Approximate values from a learned model for known or invented materials (not calculations)

When an orthorhombic V2SiO4(010) slab (space group Pnma) (from the bulk band edges) is calculated with ML-r²SCAN+U, the ionization potential (IP) is 3.78 eV.
When an orthorhombic TiMnGeO6(311) slab (space group Fddd) (from the bulk band edges) is calculated with ML-HSE06, the ionization potential (IP) is 8.54 eV.
When a rhombohedral Rb3K3PbBr8(11-20) slab (space group R-3m) (from the bulk band edges) is calculated with ML-HSE06, the ionization potential (IP) is 6.11 eV.
When an orthorhombic NbO2I(210) slab (space group Pnma) (from the bulk band edges) is calculated with ML-HSE06, the ionization potential (IP) is 6.58 eV.